Surrogate-model predictions:

compound, space group, theory, estimated band gap [eV]
SnIn17Cd3YBa3, R3m, ML-DFT (LDA), 0.0